Neural-network predictions for materials that may not exist (not calculations)

Sc4CuCoO (#63) by ML-r2SCAN meta-GGA → lowest volume plasmon energy E_p 13 eV
Ca4IrAg (#15) by ML-r2SCAN meta-GGA → lowest volume plasmon energy E_p 9 eV